Calculated results with some random noise added

Within approximate HSE, Ba on the Hf site adjacent to Nb on the Hf site in baddeleyite-type HfO₂ (remark: the host may rearrange around Ba_Hf–Nb_Hf(+1)) is found to have a transition level above valence band (+1/-1) of 0.92 eV.